Predictions of a model fitted to DFT for possibly hypothetical materials (not first-principles results):

ML-r²SCAN+U predicts that CaMn(PO4)2 in Pbcm has an elastic constant (C12) of 45 GPa.